Approximate values: calculated results with some random noise added.

For vacancy-mediated Cr diffusion on the Ti sublattice in TiN (titanium nitride) (remark: The lowest form has the vacancy as far from the guest as the definition allows, so they may repel, and be kept together only by the definition), approximate r²SCAN gives the 3D migration barrier as about 3.86 eV.
Density functional theory with approximate HSE06 puts the energy barrier for migration along [0 0 1] for diffusion of interstitial B in ordered ferroelectric Hf0.5Zr0.5O2 (charge state -1) at 1.42 eV.
The short answer is that the approximate HSE06 migration energy in the (0 0 1) plane for diffusion of interstitial As in bulk 2H-molybdenum disulfide (charge state +1, unpaired electrons: 2) (remark: r2SCAN's barrier changed by -0.21 eV from the smaller supercell to the larger, so it may not be converged in the cell's size; If the spin changes on the way, to 0 unpaired electrons, the barrier in r2SCAN could be as low as 0.26 eV; If the spin changes on the way, to 0 unpaired electrons, the barrier in HSE06 could be as low as 0.18 eV) is about 0.33 eV.
The approximate HSE06 number for the 3D migration barrier of diffusion of interstitial In in zinc blende boron nitride (charge state +1) is 6.45 eV.
Our approximate r²SCAN estimate of the 3D migration barrier for B migration by the interstitial mechanism in SiC (F-43m, 3C, charge +1) (remark: The lowest form's or the saddle's largest moves, in the smaller cell and then in HSE06, add up to over 0.8 Å, so HSE06's value is less sure) is 1.08 eV.
The value we adopt for the approximate r²SCAN 3D migration barrier of diffusion of interstitial Cl in bixbyite scandium oxide (charge state +1) is about 1.95 eV.
In the approximate HSE06 description of diffusion of interstitial Ga in wurtzite beryllium oxide (charge state +1), the migration energy in the (0 0 1) plane is about 1.41 eV.
For the energy barrier for migration along [0 0 1] for Ni migration by the interstitial mechanism in Si2N2O (Cmc21, orthorhombic, charge 0), the approximate r²SCAN value is 0.7 eV.
The approximate HSE06 migration energy in the (0 1 0) plane for diffusion of interstitial H in orthorhombic yttrium fluoride (charge state +1) is about 0.54 eV.
For the migration energy in the (0 0 1) plane of diffusion of interstitial Au in hexagonal lanthanum oxide (charge state -1) (remark: In r2SCAN a form with the displaced host atom further from the guest, or the host further rearranged, lies up to 0.2 eV below the lowest compact form), approximate HSE06 yields 0.9 eV.
For a system consisting of vacancy-mediated Ca diffusion on the Ga sublattice in GaN (gallium nitride) (charge state -4) (remark: The guest and the vacancy have formal charges of one sign, so they may repel, and be kept together only by the definition), the approximate HSE06 migration energy in the (0 0 1) plane is about 2.20 eV.
The approximate r²SCAN value of the 3D migration barrier for Fe migration by the interstitial mechanism in In2O3 (Ia-3, bixbyite, charge +3, unpaired electrons: 5) is about 1.65 eV.
Approximate HSE06 predicts the 3D migration barrier for vacancy-mediated Ca diffusion on the In sublattice in bixbyite indium oxide (charge state -4) (remark: The guest and the vacancy have formal charges of one sign, so they may repel, and be kept together only by the definition) to be 2.2 eV.
For a system consisting of Si migration by the interstitial mechanism in ZnS (F-43m, zinc-blende, charge 0) (remark: At the highest saddle the closed shell isn't the lowest electronic state), the approximate HSE06 3D migration barrier is 0.20 eV.
Q: What is the approximate r²SCAN migration energy in the (0 0 1) plane for vacancy-mediated Au diffusion on the Ti sublattice in hcp titanium? A: about 0.80 eV.
Q: What is the approximate r²SCAN 3D migration barrier for diffusion of interstitial La in tetragonal strontium titanate (charge state +3) (remark: In r2SCAN a form with the displaced host atom further from the guest, or the host further rearranged, lies up to 0.8 eV below the lowest compact form)? A: 1.97 eV.
Approximate HSE06 predicts the 3D migration barrier for Ga migration by the interstitial mechanism in Sc2O3 (Ia-3, bixbyite, charge +1) to be about 1.1 eV.
